Learned estimates of DFT results for possibly hypothetical materials:

Within ML-HSE, BaNa2HgCl6 (No. 65) is found to have an estimated minimum vertical gap between the valence and conduction bands of 4.02 eV.
CsPbSbO4 (No. 15) was studied in ML-r²SCAN, where its estimated direct band gap with SOC equals 3.35 eV.